ML-DFT-r2SCAN gives Pd₁₂V in No. 139 an intensity reflection coefficient at 550 nm of 71.4 %.

ML-DFT-r2SCAN gives P₆RhY₂ in No. 83 an intensity reflection coefficient at 550 nm of 42.8 %.

ML-DFT-r2SCAN predicts that La2ZrCo9 in R-3m has an intensity reflection coefficient at 550 nm of 57.9 %.

ML-DFT-r2SCAN gives Ca3Ta11 in Immm an intensity reflection coefficient at 550 nm of 51.3 %.

ML-DFT-r2SCAN predicts that BNTaTi₂ in No. 123 has an intensity reflection coefficient at 550 nm of 51.6 %.

ML-DFT-r2SCAN predicts that GaRu in No. 221 has an intensity reflection coefficient at 550 nm of 28.7 %.

ML-DFT-r2SCAN predicts that V5Ru6Pt in Immm has an intensity reflection coefficient at 550 nm of 66.0 %.

ML-DFT-r2SCAN gives Zr2Ge in P-62m an intensity reflection coefficient at 550 nm of 52.9 %.

ML-DFT-r2SCAN gives N₇Sm₃Ta₁₆Zr₁₂ in No. 149 an intensity reflection coefficient at 550 nm of 52.3 %.

ML-DFT-r2SCAN gives MgSc₆Se₅ in No. 87 an intensity reflection coefficient at 550 nm of 44.2 %.

ML-DFT-r2SCAN predicts that YPdZn2 in Cmcm has an intensity reflection coefficient at 550 nm of 56.8 %.

ML-DFT-r2SCAN predicts that Au₈Ga₄La in No. 139 has an intensity reflection coefficient at 550 nm of 69.7 %.